Estimates for ideal, clean interfaces

ML-r2SCAN+rVV10 gives Pnma PtGe(011) on R-3m Sb2Te2Se(0001) (remark: this method failed a lab check: work of separation) a work per unit area to separate the interface into two free surfaces of 0.4 J m-2. ML-r2SCAN+rVV10 gives PtTe(0001) on top of SrTiO₃(110) (remark: this method failed a lab check: work of separation) a work per unit area to separate the interface into two free surfaces of 0.4 J m-2. ML-r2SCAN+rVV10 predicts that MoP(10-10) on top of Ti(0001) has a work per unit area to separate the interface into two free surfaces of 4.8 J m-2. ML-r2SCAN+rVV10 gives HfC(001) (rock salt type) with an Al(111) overlayer (remark: this method has passed no lab check, and failed one on pairs that react) a reversible work per unit area to separate the interface into two free surfaces of 2.3 J m-2. ML-r2SCAN+rVV10 predicts that Ni(100) on top of ThN(100) has a work per unit area to separate the interface into two free surfaces of 3.1 J m-2. ML-r2SCAN+rVV10 predicts that P63/mmc Os(0001) on Pmn21 AgCd2GaS4(100) (remark: this method failed a lab check: work of separation) has a work per unit area to separate the interface into two free surfaces of 1.8 J m-2. ML-r2SCAN+rVV10 predicts that LiB₃O₅(100) on top of CaCN₂(01-12) has a work per unit area to separate the interface into two free surfaces of 1.1 J m-2. ML-r2SCAN+rVV10 gives I4/m Nb5Se4(100) on P63/mmc Ti(10-11) a work per unit area to separate the interface into two free surfaces of 2.1 J m-2. ML-r2SCAN+rVV10 predicts that TaB₂(10-11) on top of YPO₄(110) (remark: this method failed a lab check: work of separation) has a work per unit area to separate the interface into two free surfaces of 0.7 J m-2. ML-r2SCAN+rVV10 predicts that Pnma SrNbO3(101) on Fm-3m YP(100) has a work per unit area to separate the interface into two free surfaces of 2 J m-2. ML-r2SCAN+rVV10 predicts that Pm-3m SrHg(100) on Cmcm ZrGe2(001) has a work per unit area to separate the interface into two free surfaces of 1.7 J m-2. ML-r2SCAN+rVV10 gives TaN-terminated TaN(0001) (ε-TaN structure) with a Fe(110) overlayer (remark: this method has passed no lab check, and failed one on pairs that react) a reversible work per unit area to separate the interface into two free surfaces of 3.1 J m-2. ML-r2SCAN+rVV10 predicts that MgB₂(10−11) (aluminium diboride type) with a Sc(0001) overlayer (remark: this method has passed no lab check, and failed one on pairs that react) has a reversible work per unit area to separate the interface into two free surfaces of 3.6 J m-2. ML-r2SCAN+rVV10 predicts that YPt₂(110) on top of Au(100) has a work per unit area to separate the interface into two free surfaces of 2.8 J m-2. ML-r2SCAN+rVV10 gives ZrC(001) (rock salt type) with a CoAl(110) overlayer (remark: this method has passed no lab check, and failed one on pairs that react) a reversible work per unit area to separate the interface into two free surfaces of 2.6 J m-2. ML-r2SCAN+rVV10 gives Ti₆O(0001) on top of ZnTe(100) (remark: this method failed a lab check: work of separation) a work per unit area to separate the interface into two free surfaces of 2.1 J m-2. ML-r2SCAN+rVV10 gives VN(100) on top of RuSi(100) (remark: this method failed a lab check: work of separation) a work per unit area to separate the interface into two free surfaces of 2.4 J m-2. ML-r2SCAN+rVV10 predicts that PrB₆(111) on top of KAgO(101) (remark: this method failed a lab check: work of separation) has a work per unit area to separate the interface into two free surfaces of 0.6 J m-2. ML-r2SCAN+rVV10 gives α-W(100) on top of SnTe(100) (remark: this method failed a lab check: work of separation) a work per unit area to separate the interface into two free surfaces of 3 J m-2. ML-r2SCAN+rVV10 gives Cu3Au(111) on NiSi2(111) (fluorite structure) (remark: this method has passed no lab check, and failed one on pairs that react) a reversible work per unit area to separate the interface into two free surfaces of 2.6 J m-2. ML-r2SCAN+rVV10 gives Fm-3m ScN(100) on Fm-3m RbCl(100) a work per unit area to separate the interface into two free surfaces of 0.4 J m-2. ML-r2SCAN+rVV10 gives Sc(0001) on WO3(−101) (monoclinic tungsten trioxide structure) (remark: this method failed a lab check: a work of adhesion's change between two substrates) a reversible work per unit area to separate the interface into two free surfaces of 2.7 J m-2. ML-r2SCAN+rVV10 predicts that VTc(111) on top of cubic GaN(110) (remark: this method failed a lab check: work of separation) has a work per unit area to separate the interface into two free surfaces of 3.1 J m-2. ML-r2SCAN+rVV10 gives P4mm BaTiO3(110) on Pm-3m TlBr(110) a work per unit area to separate the interface into two free surfaces of 0.9 J m-2.